# ML estimates for materials that may not exist (not simulated directly)

La4Ga8Ni6PdPt (space group P4/mmm) by ML-r²SCAN -> plasma energy ħω_p 3.97 eV
Sr2MgCu3Ge4 (space group P-4m2) by ML-r²SCAN -> plasma energy ħω_p 4.86 eV
Pr4Cu7NiC8 (space group I4/mmm) by ML-r²SCAN -> plasma energy ħω_p 3.10 eV
Sc3SbSeN9 (space group Pm-3m) by ML-r2SCAN+rVV10 -> plasma energy ħω_p 2.95 eV
Sr2Pt3Zn (space group P6_3/mmc) by ML-r²SCAN -> plasma energy ħω_p 3.49 eV
Ti4Mo3Co (space group R-3m) by ML-r²SCAN -> plasma energy ħω_p 4.70 eV
SrIn (space group Pm-3m) by ML-r²SCAN -> plasma energy ħω_p 5.65 eV
Np2Ir2Si2N (space group C2/m) by ML-r²SCAN -> plasma energy ħω_p 1.72 eV